Approximate values from a learned model for known or invented materials (not first-principles results):

According to ML-r2SCAN+rVV10, amorphous In39Y28Zn19C14 oxide (remark: a learned potential made the glass) has a modulus of elasticity of 99 GPa.
At the ML-r2SCAN+rVV10 level, amorphous Hf78Ba13La9 oxide (remark: a learned potential made the glass) shows a modulus of elasticity of 114 GPa.
At the ML-r2SCAN+rVV10 level, non-crystalline Zr0.74La0.15Hf0.11O1.925 (remark: a learned potential made the glass) shows a modulus of elasticity of 129 GPa.
According to ML-r2SCAN+rVV10, non-crystalline Al0.71Hf0.17Si0.12O1.645 (remark: a learned potential made the glass) has a modulus of elasticity of 144 GPa.
At the ML-r2SCAN+rVV10 level, non-crystalline Sr0.64Al0.2Zn0.16O1.1 (remark: a learned potential made the glass) shows a modulus of elasticity of 64 GPa.
According to ML-r2SCAN+rVV10, amorphous Hf59Al20Ti13Sr8 oxide (remark: a learned potential made the glass) has a modulus of elasticity of 135 GPa.
At the ML-r2SCAN+rVV10 level, amorphous In39Ga23Zn22W16 oxide (remark: a learned potential made the glass) shows a modulus of elasticity of 90 GPa.
At the ML-r2SCAN+rVV10 level, amorphous Ga14Ge86 (remark: a learned potential made the glass) shows a modulus of elasticity of 81 GPa.
At the ML-r2SCAN level, amorphous Ni69Fe16B15 (remark: a learned potential made the glass; the modulus is about 15% above a fully relaxed glass's) shows a modulus of elasticity of 133 GPa.
At the ML-r2SCAN+rVV10 level, amorphous Ge27S20Te28Se25 (remark: a learned potential made the glass) shows a modulus of elasticity of 17.1 GPa.
At the ML-r2SCAN+rVV10 level, non-crystalline Si0.49B0.18La0.17Ti0.16O1.825 (remark: a learned potential made the glass) shows a modulus of elasticity of 64 GPa.
According to ML-r2SCAN+rVV10, non-crystalline Si0.16C0.41O0.07H0.36 (mass density 2.264 g cm⁻³) (remark: a learned potential made the glass) has a modulus of elasticity of 142 GPa.